hexagonal Fr3InO (No. 194), (20-21) surface by ML-DFT-r2SCAN → ionization potential 1.95 eV